Please note that all values here are machine-learned estimates of the indicated method's results, not actual calculations or measurements. Some random noise has been added.

In the case of magnesium on the Si sublattice in the interfacial region of Ag/Si(110) (remark: an idealized interface), the bulk-to-interface segregation energy from surrogate r2SCAN is about -2.57 eV.
The surrogate r2SCAN number for the interface segregation energy (lowest-energy interface site minus semiconductor bulk site) of a single carbon atom replacing Si at the interface of SiGe3(001) with an overlayer of amorphous Al0.7Ca0.3O1.35 (remark: an idealized interface; a learned potential made the glass) is about -1.07 eV.
Density functional theory with surrogate r2SCAN puts the segregation energy per atom (most stable interface position minus a position inside the semiconductor) for interstitial lithium at the interface between Gd3Si5 and Si(110) (remark: an idealized interface) at -1.0 eV.
In surrogate r2SCAN, the segregation energy per dopant atom associated with the niobium interstitial at the boundary between Si(100) and a film of amorphous Hf0.6Mg0.4O1.6 (remark: an idealized interface; a learned potential made the glass) is 0.1 eV.
In surrogate r2SCAN, the segregation energy (energy change on moving the dopant from inside the semiconductor to its most stable interface site) associated with phosphorus substituting for Ge at the junction of Hf3Si2 (U3Si2 type) and Ge(111) (remark: an idealized interface) is -1.95 eV.
Our surrogate r2SCAN estimate of the segregation energy (negative when the best interface site is more stable than a site inside the semiconductor) for an interstitial palladium atom at the interface of Si(111) with an overlayer of Mg2La (relaxed from COD 2206344) (remark: an idealized interface) is -2.19 eV.
If you need the segregation energy (final minus initial energy as the dopant leaves the semiconductor interior for the best interface site) for one chlorine atom in an interstitial position at the interface of Ge(110) with an overlayer of CoSi2 (remark: an idealized interface), surrogate r2SCAN gives about -2.0 eV.
For a system consisting of nitrogen occupying one Ge site at the interface between Er5Si3 (Mn5Si3 type) and Ge(111) (remark: an idealized interface), the surrogate r2SCAN bulk-to-interface segregation energy is -4.0 eV.
The predicted segregation energy (final minus initial energy as the dopant leaves the semiconductor interior for the best interface site) for Sb (arsenic type) on Si(110) with the tantalum interstitial at the interface (remark: an idealized interface), using surrogate r2SCAN, is -0.5 eV.
Surrogate r2SCAN predicts the bulk-to-interface transfer energy (dopant energy at the best interface site minus that in the semiconductor) for a single hydrogen interstitial at the interface of Ti5Si3 on Ge(110) (remark: an idealized interface) to be about -1.6 eV.
The predicted segregation energy (final minus initial energy as the dopant leaves the semiconductor interior for the best interface site) for phosphorus at a site normally held by Si at the buried interface of Ag3Sb-covered Si(111) (remark: an idealized interface), using surrogate r2SCAN, is -0.8 eV.
